Surrogate-model predictions

Crystal & Theory & Remark & Interfacial work of separation [J/m^2] \\
\hline
BaZnO₂ (0001) [P3₁21]/SiC (111)A [F4̄3m] & ML-estimated r2SCAN+rVV10 & - & 3.2 \\
Nb₄N₅ (001) [I4/m]/SnSe (010) [Cmcm] & ML-estimated r2SCAN+rVV10 & this method failed a lab check: work of separation & 0.87 \\
Pmc21 AlInN2(100) [wurtzite (11-20)] on I41/amd TiO2(101) & ML-estimated r2SCAN+rVV10 & - & 1.35 \\
RuB₂ (001) [Pmmn]/AlTaO₄ (010) [Pbcn] & ML-estimated r2SCAN+rVV10 & this method failed a lab check: work of separation & 1.58 \\
Ru₄Si₃ (001) [Pnma]/ScGe (010) [Cmcm] & ML-estimated r2SCAN+rVV10 & - & 3.4 \\
Mg (0001) bonded to rutile-type SiO₂ (110) & ML-estimated r2SCAN+rVV10 & this method failed a lab check: a work of adhesion's change between two substrates & 1 \\
NiS (112̄0) [R3m]/Bi₂O₂Te (101) [I4/mmm] & ML-estimated r2SCAN+rVV10 & this method failed a lab check: work of separation & 0.58 \\
LuRh₂ (100) [Fd3̄m]/Zr₃AlN (021) [Cmcm] & ML-estimated r2SCAN+rVV10 & - & 4.49 \\
Pm-3m NdCd(111) on Pm-3m LaZn(110) & ML-estimated r2SCAN+rVV10 & - & 1.86 \\
I4/mmm In(101) on R-3c Ni3C(10-14) & ML-estimated r2SCAN+rVV10 & - & 3.19 \\
SrZnO₂ (001) [Pnma]/RuP₂ (010) [Pnnm] & ML-estimated r2SCAN+rVV10 & - & 1.54 \\
TiRu (110) [Pm3̄m]/Y₅Ge₃ (0001) [P6₃/mcm] & ML-estimated r2SCAN+rVV10 & - & 3.02 \\
Be (0001) bonded to BaO (110) & ML-estimated r2SCAN+rVV10 & this method failed a lab check: a work of adhesion's change between two substrates & 0.68 \\
ZnRh₂O₄ (100) [Fd3̄m]/Sr₃As₄ (110) [Fdd2] & ML-estimated r2SCAN+rVV10 & - & 2.68 \\
P42/mnm CoGa3(100) on P213 CoSi(100) & ML-estimated r2SCAN+rVV10 & - & 2.73 \\
Y(0001) on C(0001) (graphite structure) & ML-estimated r2SCAN+rVV10 & this method failed its lab check & 1 \\
CuBr (110) [F4̄3m]/BaTiO₃ (110) [P4mm] & ML-estimated r2SCAN+rVV10 & - & 0.8 \\
RbHoS₂ (0001) [R3̄m]/PrOCl (001) [P4/nmm] & ML-estimated r2SCAN+rVV10 & - & 0.16 \\
NiB (110) [Cmcm]/LaOS (111) [Cmce] & ML-estimated r2SCAN+rVV10 & this method failed a lab check: work of separation & 1.58 \\
P4/mbm Mo3B2(100) on Pmmn Ag3Sn(100) & ML-estimated r2SCAN+rVV10 & - & 2.72 \\
TiAl₃ (101) [I4/mmm]/TiSi₂ (111) [Fddd] & ML-estimated r2SCAN+rVV10 & - & 3.09 \\
NbAs₂ (101̄) [C2/m]/SrGeTeO₆ (0001) [P312] & ML-estimated r2SCAN+rVV10 & this method failed a lab check: work of separation & 0.52 \\
MgB₂ (101̄1) [P6/mmm]/Na (110) [Im3̄m] & ML-estimated r2SCAN+rVV10 & - & 1.07 \\
Ir (001) bonded to MoB₂ (101̄4) & ML-estimated r2SCAN+rVV10 & this method has passed no lab check, and failed one on pairs that react & 4.92 \\